# Machine-learning estimates

Calculations on Gd/V site exchange in GdVO₄ [C2/c, no. 15] (charge: 0) with ML-r2SCAN yield a swap energy ΔE_swap for two nearby atoms of 4.71 eV.
Calculations on ZrTi₄InGaC₃ [R3m, no. 160] with ML-r2SCAN yield a modulus of rigidity (G) of 116 GPa.
With ML-r2SCAN, we obtain for the (102) surface of SrCo4Al2Ge2 [P4/mmm] a work function of 3.91 eV.
With ML-r2SCAN, we obtain for Sr2MoPt [Fm-3m] a plasma frequency ω_p of 3.31 eV.
With ML-r2SCAN, we obtain for Sr3MnGeO6 [R-3c] an average electron effective mass of 0.42 mₑ.
Calculations on Na₈Sr₄S₉ [I-43m, no. 217] with ML-r²SCAN+rVV10 yield a modulus of rigidity (G) of 22.0 GPa.
Calculations on AuSn on Si(001) with ML-r2SCAN yield an energy per unit interface area of 0.73 J m-2.
With ML-r²SCAN+rVV10, we obtain for NaYCd₂Te₄ [P-3m1, no. 164] (at 300 K) an isotopically pure lattice thermal conductivity of 1.60 W m-1 K-1.
With ML-r2SCAN, we obtain for the (0001) surface of Y6NpO12 [R-3] a γ_surf of 0.89 J m-2.
Calculations on CuAu₂Tl [P4/mmm, no. 123] with ML-r²SCAN, quasi-harmonic to first order yield an average linear CTE at 300 K (r2SCAN) of 25.2 ppm/°C.
Calculations on non-crystalline zirconium scandium oxide (Sc/(Zr+Sc) = 0.1) with ML-r²SCAN+rVV10 (remark: a learned potential made the glass) yield a material density of 5.39 g/cc.
With ML-r2SCAN, we obtain for Cs₂ScF₅ [C2, no. 5] an average electron effective mass of 3.3 mₑ.
Calculations on a rhombohedral CdCl₂(0001)/rhombohedral KLuS₂(0001) stack with ML-r²SCAN+rVV10 with HSE06 band edges yield a valence band step from KLuS₂ to CdCl₂ of -4.65 eV.
With ML-r2SCAN, we obtain for LiBa2TcO6 [P21/c] an average electron effective mass of 1.42 mₑ.
Calculations on crystalline HfNbC₂ on top of a-ZrO₂ with ML-r2SCAN (remark: a learned potential made the glass; this method failed a lab check) yield an effective metal work function of 3.93 eV.
With ML-r2SCAN, we obtain for Zr₃La on top of a-SiO₂ (remark: a learned potential made the glass; this method failed a lab check) an effective metal work function of 3.25 eV.
With ML-r2SCAN, we obtain for TaTi₂Fe₁₂P₉ [P2₁/c, no. 14] a ΔH_f of -0.55 eV per atom.
With ML-r²SCAN+rVV10, we obtain for a (01-18)-oriented surface of SrGe₃Se₄ [R-3m, no. 166] an ionization energy of 4.20 eV.
With ML-r2SCAN, we obtain for non-crystalline Ti–Fe–N (64 at.% Ti, 24 at.% Fe and 12 at.% N) (remark: a learned potential made the glass; the modulus is about 15% above a fully relaxed glass's) a modulus of elasticity in tension of 122 GPa.
With ML-HSE06+SOC, we obtain for Mg0.3125Zn0.6875O/Al0.1875Ga0.8125N on GaN(0001) (remark: this method failed a lab check) a conduction band step from Mg₀.₃₁₂₅Zn₀.₆₈₇₅O to Al₀.₁₈₇₅Ga₀.₈₁₂₅N of 0.14 eV.
With ML-r²SCAN+rVV10, we obtain for tetragonal TiSb₂(112) covered by tetragonal Sn(100) (remark: this method failed a lab check) a separation work of 1.15 J m-2.
With ML-DD-RSH-CAM, we obtain for Oᵢ in SrTeO₃ [P2₁/m, no. 11] (remark: further charges may be stable) a (0/-1) CTL above the VBM of 2.83 eV.
Calculations on Ir on CdSe(000-1) with ML-r2SCAN yield an energy per unit interface area of 1.57 J m-2.
Calculations on TaIBr₂O [C2/m, no. 12] with ML-HSE06 yield an estimated energy gap of 2.26 eV.